{"formula": "Nb4S", "sg": "P4/nmm", "xc": "ML-r2SCAN+D4", "estimated E_gap [eV]": 0.0}
{"formula": "TiRhPtSn", "sg": "I-4m2", "xc": "ML-r²SCAN", "bare plasma frequency ωpl [eV]": 2.4}